Learned estimates of DFT results for real and hypothetical materials (not first-principles results)

When a-HfSiO4 with a Rh3Zr overlayer, with 4.5 interfacial O atoms per nm² is calculated with ML-DFT-r2SCAN (remark: a learned potential made the glass), the unrelaxed work of separation is 2.25 J/m².
We ran ML-HSE06+SOC on the interface of HgZnS (Hg content 31.25%) with Hg0.1875Cd0.5Mg0.3125S, coherently strained to (110)-oriented Hg0.375Mg0.625S (remark: this method failed a lab check) and found that its electron barrier from the first layer into the second is 0.14 eV.